Machine-learning estimates, not calculations

When Mg on Al's site next to Ta on Al's site in theta-Al2O3 (space group C2/m) is calculated with ML-estimated hybrid DFT (HSE06) (remark: shallow levels aren't counted), the transition level above valence band (+1/0) is 4.52 eV.
When a Ta atom occupying a Hf lattice site complexed with a Zn atom occupying a Hf lattice site (TaHf–ZnHf) in HfZrO$_{4}$ (space group No. 7) (ordered alloy) is calculated with ML-hybrid DFT (HSE06), the binding energy (positive if they attract) (between neutral defects) is 4.02 eV.
We ran surrogate hybrid DFT (HSE06) on a substitutional Al atom complexed with Na at an interstitial site ($\mathrm{Al_{C}}$–$\mathrm{Na_{i}}$) in diamond (C) (remark: shallow levels aren't counted) and found that its transition level above valence band (+1/0) is 0.4 eV.
We ran ML-predicted hybrid DFT (HSE06) on a P atom occupying an O lattice site complexed with Cu at an interstitial site ($\mathrm{P_{O}}$–$\mathrm{Cu_{i}}$) in monoclinic ZrO$_{2}$ (space group No. 14) and found that its binding energy (positive if they attract) (P_O(-1) + Cu_i(-1) → P_O–Cu_i(-2)) is 0.64 eV.
When a Cl atom occupying an O lattice site complexed with a Na atom occupying an In lattice site (ClO–NaIn) in bixbyite In$_{2}$O$_{3}$ is calculated with estimated hybrid DFT (HSE06), the binding energy (positive if they attract) (Fermi level at the host's own trapped hole's level) is 0.63 eV.
When a Si atom occupying a Ge lattice site complexed with a Zr atom occupying a Ge lattice site (SiGe–ZrGe) in α-quartz GeO$_{2}$ (space group No. 152) is calculated with estimated hybrid DFT (HSE06) (remark: shallow levels aren't counted), the transition level above valence band (+1/0) is 0.39 eV.
When vacancy-mediated Se diffusion on the Te sublattice in CdTe (q = +2) is calculated with ML-predicted DFT (r2SCAN), the migration barrier is 1.23 eV.
When a C atom occupying a Be lattice site complexed with a Fe atom occupying a Be lattice site (CBe–FeBe) in wurtzite BeO (space group No. 186) is calculated with ML-estimated hybrid DFT (HSE06), the binding energy (positive if they attract) (C_Be(+2) + Fe_Be(+1) → C_Be–Fe_Be(+3)) is -1.07 eV.
We ran ML-predicted hybrid DFT (HSE06) on B on Ge's site next to interstitial Fe in diamond-cubic Ge (space group Fd-3m) and found that its binding energy (positive if they attract) (Fermi level at the conduction band's bottom) is 0.2 eV.
When $\mathrm{He_{i}}$ migration in ordered zinc blende InGaAs$_{2}$ (q = +2) is calculated with estimated hybrid DFT (HSE06), the migration barrier is 0.82 eV.
When Be at an interstitial site complexed with Co at an interstitial site ($\mathrm{Be_{i}}$–$\mathrm{Co_{i}}$) in GaN is calculated with surrogate hybrid DFT (HSE06), the binding energy (positive if they attract) (Fermi level at mid-gap) is -0.74 eV.
When a Lu atom occupying a Hf lattice site complexed with the O self-interstitial ($\mathrm{Lu_{Hf}}$–$\mathrm{O_{i}}$) in monoclinic HfO$_{2}$ (space group No. 14) is calculated with surrogate hybrid DFT (HSE06), the binding energy (positive if they attract) (Fermi level at the host's own trapped hole's level) is 0.55 eV.